Surrogate-model predictions

We ran ML-predicted r²SCAN+rVV10 on lutetium(0001) on a ferroelectric orthorhombic hafnium oxide (100) substrate (remark: this method failed a lab check: work of separation) and found that its work of separation is 2.34 J/m².

We ran ML-predicted r²SCAN+rVV10 on nickel(II) sulfide (112̄0) on a Ni₂In₃(0001) substrate and found that its work of separation is 1.63 J/m².

When CaZn₂P₂(101̄1) on an AgScSe₂(101̄4) substrate is calculated with ML-predicted r²SCAN+rVV10, the work of separation is 0.84 J/m².

When PdCoO₂(011̄2) on a RbTbSe₂(101̄4) substrate is calculated with ML-predicted r²SCAN+rVV10 (remark: this method failed a lab check: work of separation), the work of separation is 0.78 J/m².

We ran ML-predicted r²SCAN+rVV10 on V₃Sb(100) on a niobium triselenide (001) substrate and found that its work of separation is 2.4 J/m².

When Pm-3m ScPt(110) on P63/mmc CuS(0001) is calculated with ML-predicted r²SCAN+rVV10, the work of separation is 2.28 J/m².

When Cmcm V2B3(010) on Pm-3m ThRh3(100) is calculated with ML-predicted r²SCAN+rVV10, the work of separation is 7.15 J/m².

When Nb₅Ge₃(101) on a Ti₅Te₄(100) substrate is calculated with ML-predicted r²SCAN+rVV10, the work of separation is 1.64 J/m².